We used a machine-learned model to estimate what the named method would give for every value below; these are not calculations or measurements. Some random noise has been added.

Based on surrogate r²SCAN, the interfacial work of separation for Al<sub>2</sub>O<sub>3</sub> (100) (β-gallia type) coated with RuAl (110), with 9.2e14 atoms/cm² of chlorine at the boundary (remark: not checked against measurements) is estimated at 0.1 J m-2.
Surrogate r²SCAN | an overlayer of CuAu (101) on monoclinic tungsten trioxide-type WO<sub>3</sub> (001) with 10.2 atoms/nm² of silicon at the buried interface (remark: not checked against measurements) | relaxed work of separation (cost per unit area of detaching the film, with the impurity on the more favourable face) | 0.81 J m-2
In this work, the interfacial work of separation for Pd (111) in contact with rutile-type OsO<sub>2</sub> (110) across an interface containing 3.3e14 boron atoms per square centimetre (remark: not checked against measurements) at the surrogate r²SCAN level is 1.8 J m-2.
Using surrogate HSE06, we find that the binding energy (positive if they attract) (between neutral defects) for substitutional vanadium adjacent to substitutional Sb in diamond-cubic Ge (Fd3̄m) is about 0.63 eV.
The surrogate HSE06 functional places the sequential binding energy (energy with which the preformed neutral cluster holds one further neutral interstitial) for the complex formed when one hafnium atom in an interstitial position joins the Ga4V cluster in diamond cubic Si (Fd-3m) at 2.5 eV.
For a system consisting of an overlayer of Cr (110) on A-type sesquioxide-type La<sub>2</sub>O<sub>3</sub> (0001) with chlorine at 1/2 monolayer coverage at the buried interface (remark: not checked against measurements), the surrogate r²SCAN film-substrate work of separation (including relaxation, with the impurity remaining on the surface where it is more stable) is 0.11 J m-2.
Surrogate HSE06 predicts the pair binding energy (neutral defects, positive = bound) for Pt on Si's site next to Sc on Si's site in Si2N2O (Cmc21) to be about 1.00 eV.
Question: For the Tiᵢ-Fᵢ associate in elemental silicon-I, what is the association energy for neutral defects (energy released on pairing) in surrogate HSE06? Answer: 1.1 eV.
Method: surrogate r²SCAN; property: minimum segregation energy (interface minus semiconductor interior, at the most favourable site); structure: nitrogen on the Ge sublattice at the buried interface of ZrSi<sub>2</sub> (C49)-covered Ge (100) (remark: an idealized interface); value: -3.7 eV.
The surrogate r2SCAN+rVV10 functional places the work of separation after relaxation for Al<sub>3</sub>Sc (111) on B-ended aluminium diboride-type VB<sub>2</sub> (0001) with an amount of nitrogen equivalent to 0.75 ML where the two meet (remark: this method has passed no lab check, and failed one on pairs that react) at 0.9 J m-2.
Estimated complex binding energy for neutral defects (positive if bound) for a Li dopant on a Ge site complexed with a Sn dopant on a Si site in zinc-blende SiGe (compositionally ordered alloy) (surrogate HSE06): 1.39 eV.
According to surrogate r²SCAN, the relaxed work of separation for Cd (0001) in contact with B-ended aluminium diboride-type NbB<sub>2</sub> (0001) across an interface containing hydrogen at 0.71 monolayer coverage (remark: not checked against measurements) equals 0.1 J m-2.
The surrogate r²SCAN result for the interfacial dopant segregation energy of beryllium substituting for Si at the Mo<sub>3</sub>Ge/Si (111) interface (remark: an idealized interface) is -2.5 eV.
For Mn on Si's site next to interstitial Co in diamond cubic Si (Fd-3m), the complex binding energy for neutral defects (> 0 is attractive) expected from surrogate HSE06 is 1.6 eV.
With surrogate r²SCAN, the segregation energy (dopant energy at the best interface site minus that inside the semiconductor) for an extra zirconium atom between lattice sites at the interface between Hf<sub>5</sub>Ge<sub>3</sub> and Si (110) (remark: an idealized interface) is -3.31 eV.
The surrogate r²SCAN data give the energy of segregation (dopant at the optimal interface site minus dopant in the semiconductor) for Y<sub>3</sub>Si<sub>5</sub> (AlB2 type with ordered vacancies) on SiGe (110) with an extra oxygen atom between lattice sites at the interface (remark: an idealized interface) as -1.3 eV.
Going by surrogate HSE06, the incremental binding energy (separate cluster and interstitial minus the combined complex, all neutral) for the fluorine interstitial held at a single C2V defect in diamond-cubic germanium should be 2.4 eV.
